Compound  Symmetry  Method  Remark  Result
KTa<sub>0.75</sub>Nb<sub>0.25</sub>O<sub>3</sub>/yttrium scandate interface, pseudomorphic on GdScO<sub>3</sub>(001)  -  an ML model of a dielectric-dependent hybrid + SOC  this method failed a lab check  E<sub>v</sub>(KTa<sub>0.75</sub>Nb<sub>0.25</sub>O<sub>3</sub>) - E<sub>v</sub>(YScO<sub>3</sub>) 0.0 eV
InTiCo<sub>2</sub>  Fm-3m, cubic  ML-r²SCAN  -  predicted E<sub>g</sub> 0.0 eV